Estimates for ideal, clean interfaces

According to estimated r2SCAN+rVV10, a film of NaI(110) (Fm-3m) on PbTe(110) (Fm-3m) has an ideal work of separation (W_sep) of 0.6 J/m².

According to estimated r2SCAN+rVV10, Ag(111) on LiF(001) (rock salt structure) (remark: this method failed a lab check: a work of adhesion's change between two substrates) has a separation work of 0.36 J/m².

At the estimated r2SCAN+rVV10 level, Pb(001) on a Ta2O5(100) substrate (remark: this method failed a lab check: a work of adhesion's change between two substrates) shows a separation work of 0.43 J/m².

At the estimated r2SCAN+rVV10 level, Ga(010) on a N-terminated Ta2N(0001) substrate (remark: this method has passed no lab check, and failed one on pairs that react) shows a separation work of 1.58 J/m².

According to estimated r2SCAN+rVV10, a film of ZrO2(110) (Fm-3m) on TmNiSb(110) (F-43m) has an ideal work of separation (W_sep) of 1.78 J/m².

According to estimated r2SCAN+rVV10, CuAu(101) on a NbN(110) substrate (remark: this method has passed no lab check, and failed one on pairs that react) has a separation work of 2.8 J/m².

At the estimated r2SCAN+rVV10 level, a film of NbIr3(111) (Pm-3m) on YB2(10-11) (P6/mmm) shows an ideal work of separation (W_sep) of 3.94 J/m².

According to estimated r2SCAN+rVV10, a film of Ni3S2(10-11) (R32) on ScAl3(110) (Pm-3m) has an ideal work of separation (W_sep) of 2.16 J/m².

According to estimated r2SCAN+rVV10, a film of MoP(0001) (P-6m2) on MoS2(0001) (P63/mmc) (remark: this method failed a lab check: work of separation) has an ideal work of separation (W_sep) of 2.43 J/m².

According to estimated r2SCAN+rVV10, Cmce LaOS(110) on I4/mmm Bi2O2Te(112) has an ideal work of separation (W_sep) of 1.7 J/m².

According to estimated r2SCAN+rVV10, I4/mmm MoSi2(101) on F-43m ZnS(110) (remark: this method failed a lab check: work of separation) has an ideal work of separation (W_sep) of 1.25 J/m².

According to estimated r2SCAN+rVV10, Fm-3m ThN(100) on P63/mmc MnAs(10-10) has an ideal work of separation (W_sep) of 1.67 J/m².